Machine-learning estimates, not calculations

{"compound": "C", "space_group": "Fd-3m", "system": "F on C's site next to interstitial H", "method": "surrogate HSE06", "binding energy E_b (> 0 is attractive) for (F_C–H_i)^{+} formed from F_C^{+} + H_i^{0} [eV]": 4.07}
{"compound": "rutile titanium dioxide", "space_group": "P42/mnm", "system": "defect pair of an oxygen vacancy defect and tin incorporated on the titanium sublattice (VO–SnTi)", "method": "surrogate HSE06", "binding energy E_b (> 0 is attractive) for Fermi energy at mid-gap [eV]": 0.02}
{"compound": "monoclinic IGZO", "space_group": "P2/m", "system": "defect pair of yttrium incorporated on the gallium sublattice and beryllium incorporated on the indium sublattice (YGa–BeIn), atomically ordered alloy", "method": "ML-predicted HSE06", "binding energy E_b (> 0 is attractive) for (Be_In–Y_Ga)^{+} formed from Be_In^{+} + Y_Ga^{0} [eV]": 0.75}
{"compound": "tetragonal zirconium silicate", "space_group": "I41/amd", "system": "defect pair of nitrogen incorporated on the oxygen sublattice and magnesium incorporated on the silicon sublattice (NO–MgSi)", "method": "ML-estimated HSE06", "binding energy E_b (> 0 is attractive) for Fermi energy at mid-gap [eV]": -0.68}
{"compound": "monoclinic zirconia", "system": "defect pair of beryllium incorporated on the zirconium sublattice and boron incorporated on the zirconium sublattice (BeZr–BZr)", "method": "ML-predicted HSE06", "binding energy E_b (> 0 is attractive) for (B_Zr–Be_Zr)^{+} formed from B_Zr^{0} + Be_Zr^{+} [eV]": 1.4}
{"compound": "4H-silicon carbide", "system": "defect pair of palladium incorporated on the silicon sublattice and boron incorporated on the silicon sublattice (PdSi–BSi)", "method": "ML-predicted HSE06", "binding energy E_b (> 0 is attractive) for (B_Si–Pd_Si)^{-} formed from B_Si^{-} + Pd_Si^{0} [eV]": 0.23}
{"compound": "α-Al2O3", "space_group": "R-3c", "system": "Al on O's site next to interstitial vanadium (V, which isn't a vacancy)", "method": "ML-estimated HSE06", "binding energy E_b (> 0 is attractive) for (Al_O–vanadium_i)^{3+} formed from Al_O^{+} + vanadium_i^{2+} [eV]": 0.89}
{"compound": "tungstenite (tungsten disulfide)", "space_group": "P63/mmc", "system": "defect pair of zirconium incorporated on the tungsten sublattice and carbon incorporated on the tungsten sublattice (ZrW–CW)", "method": "ML-predicted HSE06", "binding energy E_b (> 0 is attractive) for neutral pair from neutral constituents [eV]": 0.74}
{"compound": "magnesium oxide", "system": "defect pair of a magnesium vacancy defect and zinc incorporated on the magnesium sublattice (VMg–ZnMg)", "method": "ML-estimated HSE06", "binding energy E_b (> 0 is attractive) for Fermi energy at mid-gap [eV]": 0.14}
{"compound": "tetragonal hafnium silicate", "space_group": "I41/amd", "system": "defect pair of tungsten incorporated on the silicon sublattice and phosphorus incorporated on the oxygen sublattice (WSi–PO)", "method": "ML-HSE06", "binding energy E_b (> 0 is attractive) for Fermi energy at the valence band edge [eV]": -3.32}
{"compound": "tetragonal strontium titanate", "space_group": "I4/mcm", "system": "defect pair of silicon incorporated on the strontium sublattice and indium incorporated on the strontium sublattice (SiSr–InSr)", "method": "ML-estimated HSE06", "binding energy E_b (> 0 is attractive) for Fermi level at the host's own trapped hole's level [eV]": 0.16}
{"compound": "cubic scandium oxide", "system": "defect pair of barium incorporated on the scandium sublattice and aluminum incorporated on the scandium sublattice (BaSc–AlSc)", "method": "estimated HSE06", "binding energy E_b (> 0 is attractive) for (Al_Sc–Ba_Sc)^{0} formed from Al_Sc^{0} + Ba_Sc^{0} [eV]": 0.96}
{"compound": "aluminum nitride", "system": "defect pair of calcium incorporated on the aluminum sublattice and antisite aluminum on the nitrogen sublattice (CaAl–AlN)", "method": "ML-predicted HSE06", "binding energy E_b (> 0 is attractive) for (Al_N–Ca_Al)^{+} formed from Al_N^{2+} + Ca_Al^{-} [eV]": 2.11}
{"compound": "cubic boron arsenide", "system": "defect pair of a cobalt interstitial defect and antisite arsenic on the boron sublattice (Co_i–As_B)", "method": "ML-predicted HSE06", "binding energy E_b (> 0 is attractive) for (As_B–Co_i)^{+} formed from As_B^{0} + Co_i^{+} [eV]": 0.48}
{"compound": "monoclinic ordered Hf0.5Zr0.5O2", "space_group": "Pc", "system": "defect pair of tungsten incorporated on the hafnium sublattice and aluminum incorporated on the zirconium sublattice (WHf–AlZr), atomically ordered alloy", "method": "estimated HSE06", "binding energy E_b (> 0 is attractive) for (Al_Zr–W_Hf)^{+} formed from Al_Zr^{-} + W_Hf^{2+} [eV]": 0.68}
{"compound": "monoclinic hafnium oxide", "space_group": "P21/c", "system": "defect pair of a chromium interstitial defect and yttrium incorporated on the hafnium sublattice (Cr_i–Y_Hf)", "method": "ML-HSE06", "binding energy E_b (> 0 is attractive) for Fermi level at the host's own trapped hole's level [eV]": 0.67}
{"compound": "zinc-blende CdTe", "space_group": "F-43m", "system": "As on Te's site next to Li on Cd's site", "method": "ML-HSE06", "binding energy E_b (> 0 is attractive) for (As_Te–Li_Cd)^{2-} formed from As_Te^{-} + Li_Cd^{-} [eV]": -0.36}
{"compound": "CaF2", "space_group": "Fm-3m", "system": "N on F's site next to interstitial H", "method": "ML-predicted HSE06", "binding energy E_b (> 0 is attractive) for neutral pair from neutral constituents [eV]": 5.24}
{"compound": "2H-molybdenum disulfide", "system": "defect pair of zirconium incorporated on the molybdenum sublattice and indium incorporated on the molybdenum sublattice (ZrMo–InMo)", "method": "ML-predicted HSE06", "binding energy E_b (> 0 is attractive) for Fermi energy at the valence band edge [eV]": -0.01}
{"compound": "zinc selenide", "system": "defect pair of a sodium interstitial defect and molybdenum incorporated on the zinc sublattice (Na_i–Mo_Zn)", "method": "ML-estimated HSE06", "binding energy E_b (> 0 is attractive) for (Mo_Zn–Na_i)^{0} formed from Mo_Zn^{-} + Na_i^{+} [eV]": 0.63}
{"compound": "beta-Si3N4", "space_group": "P63/m", "system": "Sc on Si's site next to a vacancy of Si", "method": "ML-predicted HSE06", "binding energy E_b (> 0 is attractive) for (Sc_Si–Vac_Si)^{5-} formed from Sc_Si^{-} + Vac_Si^{4-} [eV]": -1.27}
{"compound": "beta-gallium oxide", "space_group": "C2/m", "system": "defect pair of a gallium vacancy defect and lutetium incorporated on the gallium sublattice (VGa–LuGa)", "method": "surrogate HSE06", "binding energy E_b (> 0 is attractive) for (Lu_Ga–Vac_Ga)^{+} formed from Lu_Ga^{0} + Vac_Ga^{+} [eV]": 0.01}
{"compound": "wurtzite ZnO", "space_group": "P63mc", "system": "As on Zn's site next to interstitial H", "method": "surrogate HSE06", "binding energy E_b (> 0 is attractive) for (As_Zn–H_i)^{4+} formed from As_Zn^{3+} + H_i^{+} [eV]": -1.34}
{"compound": "gallium arsenide", "system": "defect pair of a lithium interstitial defect and tin incorporated on the gallium sublattice (Li_i–Sn_Ga)", "method": "estimated HSE06", "binding energy E_b (> 0 is attractive) for Fermi energy at mid-gap [eV]": -0.32}